The (100) surface plane of Ag1 F4 Ru1 (space group P2₁/c, No. 14) was studied in ML-r2SCAN, where its valence band maximum below the vacuum level equals 5.54 eV.

amorphous SiO₂-HfO₂-Nb₂O₅ (36 mol% HfO₂ and 5.8 mol% Nb₂O₅, balance SiO₂) was studied in ML-r²SCAN+rVV10 (remark: a learned potential made the glass), where its energy of formation equals -3.17 eV atom⁻¹.

Cu3Sn (space group Pm-3m) was studied in ML-r²SCAN, quasi-harmonic to first order, where its r²SCAN orientation-averaged coefficient of linear thermal expansion at 300 K equals 20.2 10⁻⁶/K.

Li on Sr's site in Sr2CaWO6 (space group P21/c) was studied in ML-r²SCAN with HSE06 band edges (remark: further charges may be stable), where its (0/-) charge transition level above the VBM equals 1.30 eV.

Within ML-r²SCAN+rVV10, Y(0001) on a WSi₂(101) substrate (remark: this method failed a lab check) is found to have a reversible work per unit area to separate the interface into two free surfaces of 3.57 J m-2.

Within ML-r²SCAN+rVV10 with HSE06 band edges, a C15 HfMo₂(110)/orthorhombic CaTiO₃(100) Schottky contact, coincidence cell 2 (remark: this method failed a lab check) is found to have a Schottky barrier Φn of 0.18 eV.

Within ML-r²SCAN with hybrid band edges, a film of a-La₀.₆Si₀.₄O₁.₄₆N₀.₁₆ on ML WSe₂ (remark: a learned potential made the glass; this method failed a lab check) is found to have a conduction-band edge of La₀.₆Si₀.₄O₁.₄₆N₀.₁₆ above that of WSe₂ of 2.72 eV.

Within ML-r2SCAN, amorphous Co24Te76 (remark: a learned potential made the glass) is found to have a static dielectric constant ε0 of 28.0.

Within ML-r2SCAN, Mg-doped Ni at 500 K is found to have a GB segregation free energy of -0.58 eV.

the Bi(0001)/ML α-In₂Se₃ (tetrahedral In down) junction was studied in ML-r²SCAN+rVV10 with HSE06 band edges (remark: this method failed a lab check), where its Schottky barrier Φn equals 0.32 eV.

Within ML-r2SCAN, MgRuGa2 (space group Fm-3m) is found to have a bulk elastic modulus of 128 GPa.

amorphous Al₀.₇₁Y₀.₂₉O₁.₂₇N₀.₁₆ was studied in ML-r2SCAN (remark: a learned potential made the glass), where its static dielectric constant ε0 equals 11.8.